Estimated by a model fitted to DFT

[ML-predicted HSE06 hybrid DFT] hexagonal gallium nitride, F-Ti pair (F_i–Ti_Ga) (remark: shallow levels aren't counted): transition level ε(+1/0) measured down from the CBM = 2.95 eV
[ML-predicted HSE06 hybrid DFT] alpha-quartz germanium dioxide (P3121, no. 152), In-Ga pair (InGe–GaGe) (remark: shallow levels aren't counted): transition level ε(+1/0) measured down from the CBM = 4.77 eV
[surrogate HSE06 hybrid DFT] alpha-alumina, Re-Ba pair (ReAl–BaAl) (remark: shallow levels aren't counted): transition level ε(−1/−2) measured down from the CBM = 1.16 eV
[ML-estimated HSE06 hybrid DFT] InGaZnO4 (IGZO) (P2/m, no. 10), Mg-Fe pair (MgZn–FeIn), atomically ordered alloy (remark: shallow levels aren't counted): transition level ε(0/−1) measured down from the CBM = 0.39 eV